All results below come from a machine-learned surrogate that estimates what the named method would give; none is a calculation or measurement. Some random noise has been added.

For one Se atom in place of a host Mo atom immediately neighbouring substitutional O on the Mo site in ML MoTe2, the defect binding energy (pair and separate parts all uncharged, positive means bound) expected from surrogate DFT-HSE06 is about 0.7 eV.
With surrogate DFT-HSE06, the pair binding energy for neutral defects (> 0 is attractive) for substitutional nickel next to nickel in an interstitial position in cubic diamond (C) is about 5.4 eV.
For Si-site Pd paired with O-site Bi in alpha-quartz SiO<sub>2</sub> (P3<sub>2</sub>21, no. 154), surrogate DFT-HSE06 gives the binding energy E<sub>b</sub> (neutral defects, energy cost of separating the pair) as 5.41 eV.
Surrogate DFT-HSE06 | the Cl–Pt complex (Cl_O–Pt_i) in rutile (titanium dioxide) | binding energy E_b (neutral pair from neutral constituents, energy released on pairing) | -0.24 eV
The entry for the nearest-neighbour pair of an added Zr atom on top of the layer and Ag on the Mo sublattice in ML MoS2 records the surrogate DFT-HSE06 pair stabilization energy (energy saved by combining two neutral defects into a neutral complex) as 6.35 eV.
Surrogate DFT-HSE06 binding energy (positive if they attract) (between neutral defects) for a Cd–P defect pair (Cd_{Sc}–P_{O}) in C-type O3Sc2: 1.64 eV.
Next is an Au–vacancy defect pair (Au_i–V_Te) in cubic cadmium telluride, where surrogate DFT-HSE06 puts the binding energy (positive if they attract) (between neutral defects) at 2.3 eV.
If surrogate DFT-HSE06 is used for a complex of a Li substitutional on Ga and interstitial O in zinc-blende GaAs, the resulting pairing energy for neutral defects (positive = bound) is 1.3 eV.
What does surrogate DFT-HSE06 give for the complex binding energy (energy released on pairing) for neutral defects of the v_{B}-Zr_{B} complex in BN (F-43m, cubic)? 5.9 eV.
